Estimated by a model fitted to DFT

Compound	Method	Remark	Work of separation [J/m²]
P213 RuSi(110) on Fm-3m RbH(110)	ML-predicted r2SCAN+rVV10	-	1.1
Pd2Si(0001)/LuNbO4(22-1)	ML-predicted r2SCAN+rVV10	this method failed a lab check: work of separation	1
YMg(100)/MnIr(101)	ML-predicted r2SCAN+rVV10	-	3.1
FePt(101)/LaMg3(100)	ML-predicted r2SCAN+rVV10	-	3